Machine-learning estimates, not calculations

monoclinic Ti8Se3(001) grown on cubic Si(111) | surrogate r²SCAN+rVV10 (remark: this method failed a lab check: work of separation) | work per unit area to separate the interface into two free surfaces 2.86 J/m2